Estimated by a model fitted to DFT

compound & space group & system & method & remark & result \\
\hline
B4 ZnO & - & zirconium incorporated on the zinc sublattice paired with iron incorporated on the zinc sublattice & ML-DFT-HSE06 & - & binding energy (isolated defects minus complex) for neutral pair from neutral constituents 0.21 eV \\
4H-SiC & P6$_{3}$mc, No. 186 & interstitial manganese atom paired with germanium incorporated on the silicon sublattice & ML-estimated DFT-HSE06 & - & binding energy (isolated defects minus complex) for Fermi level in the middle of the gap -0.01 eV \\
cubic Y$_{2}$O$_{3}$ & Ia$\bar{3}$, No. 206 & interstitial oxygen paired with beryllium incorporated on the yttrium sublattice & surrogate DFT-HSE06 & - & binding energy (isolated defects minus complex) for Be$_{\mathrm{Y}}^{•}$ + O$_{\mathrm{i}}^{•}$ -> (Be$_{\mathrm{Y}}$–O$_{\mathrm{i}}$)$^{••}$ 1.31 eV \\
ZnTe & F$\bar{4}$3m, No. 216 & interstitial carbon atom paired with a zinc vacancy & surrogate DFT-HSE06 & shallow levels aren't counted & E$_{CBM}$ - E(0/2-) 1.07 eV \\